Machine-learning estimates, not calculations

Formula, Space group, Case, Method, Migration barrier [eV]
zinc-blende boron monoarsenide, -, "vacancy-assisted diffusion of substitutional yttrium on boron sites, -1 charge state", ML-predicted HSE06, 3.98
HfO2, Pca21, "N migration by the interstitial mechanism, polar orthorhombic, charge -3", ML-r²SCAN, 1.25
Ga2O3, C2/m, "Cu migration by the vacancy mechanism, β-phase, on Ga's site, paired with a vacancy of Ga, charge -4", ML-r²SCAN, 1.89
Si2N2O, Cmc21, "Al migration by the interstitial mechanism, orthorhombic, charge 0", ML-estimated HSE06, 0.7
zinc monoselenide (ZnSe), -, "vacancy-assisted diffusion of substitutional silver on zinc sites, -3 charge state", ML-r²SCAN, 1.37
rhombohedral yttrium oxide fluoride, -, "Te_{i} migration, neutral", ML-HSE06, 1.2
garnet Y3Al5O12, -, "vacancy-assisted diffusion of substitutional tellurium on oxygen sites, -2 charge state", estimated r²SCAN, 4.2
zinc-blende boron nitride, -, "vacancy-assisted diffusion of substitutional beryllium on boron sites, -4 charge state", ML-HSE06, 3
tetragonal strontium titanium trioxide, -, "Al_{i} migration, +3 charge state", ML-r²SCAN, 0.95
fluorite-type nickel disilicide, -, vacancy-assisted diffusion of substitutional antimony on nickel sites, ML-r²SCAN, 2.95
4H-carborundum, -, "Mn_{i} migration, +1 charge state", surrogate r²SCAN, 2.86
zinc telluride (ZnTe), -, "vacancy-assisted diffusion of substitutional tantalum on zinc sites, -2 charge state", surrogate r²SCAN, 1.56
indium monophosphide (InP), -, "Au_{i} migration, +1 charge state", ML-r²SCAN, 0.67
ZrO2, P42/nmc, "Al migration by the interstitial mechanism, tetragonal, charge +3", ML-estimated r²SCAN, 2.11
bixbyite yttrium sesquioxide, -, "vacancy-assisted diffusion of substitutional cadmium on yttrium sites, -4 charge state", surrogate r²SCAN, 2.36
gallium(III) antimonide (GaSb), -, "vacancy-assisted diffusion of substitutional niobium on gallium sites, +1 charge state", ML-HSE06, 1.86
gallium mononitride (GaN), -, "F_{i} migration, +1 charge state", estimated r²SCAN, 1.73
SnO, P4/nmm, "C migration by the vacancy mechanism, tetragonal, on O's site, paired with a vacancy of O, charge -2", ML-estimated HSE06, 2.18
zircon-type ZrSiO4, -, "Ge_{i} migration, +2 charge state", estimated HSE06, 0.73
bixbyite diindium trioxide, -, "Fe_{i} migration, neutral", surrogate r²SCAN, 0.82
corundum aluminum(III) oxide, -, "Sb_{i} migration, +3 charge state", estimated r²SCAN, 3.17
α-quartz germanium(IV) oxide, -, "Ga_{i} migration, -1 charge state", estimated r²SCAN, 1.33
magnesium monoxide (MgO), -, "vacancy-assisted diffusion of substitutional sodium on magnesium sites, -3 charge state", surrogate HSE06, 2.01
β-trisilicon tetranitride, -, "Mn_{i} migration, +1 charge state", estimated r²SCAN, 0.2